formula & symmetry & theory & remark & estimated least direct gap [eV] \\
\hline
triclinic C12H14O10 & P-1, No. 2 & ML-HSE & - & 4.61 \\
rhombohedral MgV3NOF12 & R3m, No. 160 & ML-HSE & - & 4.15 \\
triclinic C18H24CuTm2O16S2 & P-1, No. 2 & ML-r2SCAN+rVV10 & 4f levels left out & 1.88 \\
trigonal Li4MnPtS4 (lithium manganese platinum sulfide) & P3m1, No. 156 & ML-r²SCAN & - & 0.75 \\
hexagonal Ba3Fe3Se7 (barium iron selenide) & P6_3mc, No. 186 & ML-HSE & - & 1.86 \\
tetragonal MgZn2Te3O12 & P4/m, No. 83 & ML-HSE & - & 3.14 \\
triclinic HgMgAs2O7 & P-1, No. 2 & ML-r2SCAN+U+rVV10 & - & 2.38 \\
C8H13NO2 & P21 & ML-HSE & - & 5.87 \\
tetragonal Al5BiP4 (aluminum bismuth phosphide) & I-4, No. 82 & ML-HSE & - & 1.89 \\
tetragonal BiAlSeCl4 & I-4, No. 82 & ML-HSE & - & 3.42 \\
tetragonal AgPdRhF6 (silver palladium rhodium fluoride) & P4_2nm, No. 102 & ML-HSE & - & 2.27 \\
K3AlS3 & C2/m & ML-HSE & - & 4.12 \\
orthorhombic NaYHgTe3 (sodium yttrium mercury telluride) & Cmcm, No. 63 & ML-HSE & - & 1.45 \\
CsK2TlCl4 & P2/m & ML-HSE & - & 5.09 \\
triclinic La7V3W4O30 (lanthanum vanadium tungsten oxide) & P-1, No. 2 & ML-HSE & - & 4.55 \\
CsSbO6 & Cc & ML-r2SCAN+rVV10 & - & 2.47 \\